Mg4Hg4Te7Se (Pna21, #33), temperature: 300 K / ML-r²SCAN+rVV10 / isotopically pure lattice thermal conductivity 0.53 W/(m K)
Ni5GeO4(BO3)2 (Pmc21, #26), (120) surface plane / ML-r²SCAN+U / ionization energy 4.82 eV
NbTa in contact with a-ZrO2 / ML-r2SCAN (remark: a learned potential made the glass; this method failed a lab check) / effective work function 3.92 eV
Ag(111) in contact with SrO-terminated SrTiO3(001) (cubic perovskite type) / ML-r²SCAN+rVV10 (remark: this method failed a lab check) / work of separation 0.67 J/m²
cubic TaC(100)/cubic ScF3(110) interface / ML-r²SCAN+rVV10 (remark: this method failed a lab check) / work of separation 0.83 J/m²
Ba8MgAu2 (C2/m) / ML-r2SCAN / shear modulus 6.2 GPa
amorphous As34Ge31Te35 / ML-r²SCAN+rVV10 (remark: a learned potential made the glass) / formation energy 0.09 eV/atom
tetragonal SrMoO4(112)/rock-salt NaI(100) interface, lattice match 2 / ML-r²SCAN+rVV10 (remark: this method failed a lab check) / work of separation 0.45 J/m²
P63/mmc Tc(0001) on R-3m RbLuO2(0001) / ML-r²SCAN+rVV10 with HSE06 band edges (remark: this method failed a lab check) / electron barrier 4.37 eV
GaSb (F-43m, #216), Ga-site Mg (Mg_Ga) / ML-DD-RSH-CAM (remark: further charges may be stable) / transition level above valence band (0/-1) 0.00 eV
Bi3V in contact with a-HfO2 / ML-r2SCAN (remark: a learned potential made the glass) / unrelaxed work of separation 0.33 J/m²
a-Te0.79Sb0.15Ge0.06 / ML-r²SCAN+D3 (remark: a learned potential made the glass) / formation energy 0.06 eV/atom